Machine-learning estimates, not calculations

Q: What does estimated HSE06 give for C substituting O and migrating via a O vacancy with charge 0 in tetragonal ZrO2?
A: The migration barrier is 1.53 eV.

Task: estimate the ML-r²SCAN result for diffusion of N-site vanadium via N vacancies in TaN (No. 187) (WC-type).
Answer: migration barrier 4.73 eV

Task: estimate the ML-estimated r2SCAN result for Ti migration by the vacancy mechanism in SiC (F-43m) (3C, on Si's site, paired with a vacancy of Si, charge -1).
Answer: migration enthalpy 4.04 eV

Q: What does surrogate HSE06 give for Sb substituting Ga and migrating via a Ga vacancy in charge state -1 in zinc-blende GaP?
A: The migration barrier is 2.39 eV.